Read every value below as a machine-learned estimate of what the stated method would give, not as a calculation or measurement. Some random noise has been added.

[estimated r2SCAN] The dopant segregation energy for the MgIn/Si(001) heterointerface hosting the N interstitial (remark: an idealized interface) is -2.9 eV.
Property: interfacial work of separation (both surfaces relaxed, impurity retained by the one that binds it more strongly); system: Fe(110) deposited over H impurities at 1.4e15 cm⁻² on B-ended TiB2(0001) (aluminium diboride structure) (remark: this method has passed no lab check, and failed one on pairs that react); estimated r2SCAN+rVV10 value: about 3.5 J/m².
The relaxed separation energy per unit area for V(110) on NaF(001) (rock salt structure) with 6.4e14 atoms/cm² of N between them (remark: this method failed a lab check: a work of adhesion's change between two substrates), according to estimated r2SCAN+rVV10, is about 0.8 J/m².
In this work, the relaxed separation work for NiAl(110) bonded to Al-ended 211 MAX-type Ti2AlC(0001) with a sheet density of 3.4e14 Cr atoms per cm² in between (remark: this method has passed no lab check, and failed one on pairs that react) at the estimated r2SCAN+rVV10 level is about 3.1 J/m².
Question: For one Mo atom in place of a host Si atom as a nearest neighbour of one C atom in an interstitial position in silicon (remark: all defects neutral), what is the defect-pair binding energy in estimated HSE06? Answer: 2.50 eV.
For the relaxed separation work (lower of the values for leaving the impurity on the film or on the substrate) of the Ag(111)/B-ended TiB2(0001) (aluminium diboride structure) stack with N at 3.6 atoms per nm² between the layers (remark: not checked against measurements), estimated r2SCAN yields 1.1 J/m².
As for Mg occupying one Si site at the plane of contact between amorphous Ga0.7La0.3O1.5 and Si(001) (remark: an idealized interface; a learned potential made the glass), the interface segregation energy (referenced to the dopant inside the semiconductor, negative if the best interface site attracts it) with estimated r2SCAN comes out at -1.4 eV.
Estimated HSE06 | a vacancy with one S and two Be on neighbouring lattice sites in germanium | total binding energy (fully separated minus clustered, neutral charge states throughout) | about 3.7 eV
In this work, the segregation energy (energy change on moving the dopant from inside the semiconductor to its most stable interface site) for substitutional Al at the Si(001) face beneath a layer of Tl (remark: an idealized interface) at the estimated r2SCAN level is about -1.1 eV.
Estimated r2SCAN+rVV10 puts the relaxed work of separation (cost per unit area of detaching the film, with the impurity on the more favourable face) for a layer of Mo(110) on a substrate of polar orthorhombic hafnia-type ZrO2(210) with 12.1 atoms/nm² of F sandwiched between them (remark: this method failed a lab check: a work of adhesion's change between two substrates) at 1.2 J/m².
